Values estimated by a neural network for known or invented materials:

Formula & Space group & Case & Functional & Defect formation energy without geometry optimisation [eV] \\
\hline
hexagonal ordered Mn2Ga0.5Al0.5C & P-6m2 & neutral vacancy on the gallium sublattice (V_Ga), Ga-rich & ML-r²SCAN & 1.94 \\